Estimates, from a fitted model

For each compound: ML-estimated second-order elastic constant C11 [GPa]; ML-estimated melting point [K]; ML-estimated Debye temperature θ_D [K]; ML-estimated thermal conductivity [W/(cm K)]; ML-estimated bulk modulus [gigapascals]
PTm₃: 119, 1890, 230, 0.0209, 66
Br₄S: 11.0, 308, 120, 0.0098, 8.6
In₃N₇Zr₃: 319, 1911, 470, 0.069, 174
ZnSe0.7O0.3: 113, 1578, 300, 0.0418, 81
Nb₀.₄Mo₀.₆: 385, 2518, 390, 1.25, 227
NbSi₀.₀₉₃C₀.₈₃₇: 495, 2923, 640, 0.219, 258
Ti0.3Ni0.7C0.91: 353, 1739, 580, 0.194, 225
Cr₂I₉Na₃: 26.3, 725, 130, 0.0056, 13.9